| compound | symmetry | theory | estimated E_gap with SO coupling [eV] |
|---|---|---|---|
| orthorhombic Sr9NpGaFe6O25 | Imm2 | ML-r²SCAN+U | 0.03 |